Rough figures, taken from calculations and perturbed at random

When the Ca_Al-Ti_Al complex in α-Al2O3 is calculated with approximate HSE06, the thermodynamic charge transition level (+1/0) from the valence band is 0.64 eV. When the Si-on-Hf substitution adjacent to a vacancy left by a missing O atom in polar orthorhombic HfO2 is calculated with approximate HSE06, the binding energy of the neutral pair is 0.38 eV. When As substituting for Si and the H_i defect on neighbouring sites in 4H-SiC is calculated with approximate HSE06, the transition level above valence band (+2/0) is 2.27 eV. When Si substituting for Al beside substitutional Ca on the Al sublattice in wurtzite AlN is calculated with approximate HSE06 (remark: at or just beyond a band edge in HSE06), the 0/-2 thermodynamic level (from VBM) is 5.9 eV. When a V_O vacancy beside Ta at a Zr site in monoclinic ZrO2 in P21/c is calculated with approximate HSE06, the transition level above valence band (+1/0) is 4.53 eV. We ran approximate HSE06 on the 1NN complex of substitutional Si on the B site with a single Mg atom replacing B in zinc-blende BN (remark: at or just beyond a band edge in HSE06) and found that its transition level above valence band (0/-2) is 6.06 eV. We ran approximate HSE06 on the P_Si-Zn_Si pair in diamond cubic Si in Fd-3m and found that its binding energy (positive if they attract) (P_Si(+1) + Zn_Si(-2) → P_Si–Zn_Si(-1)) is 1.16 eV. When Zn on Ga's site next to a vacancy of N in wurtzite GaN is calculated with approximate HSE06, the binding energy (positive if they attract) (Fermi level at the conduction band's bottom) is 0.77 eV.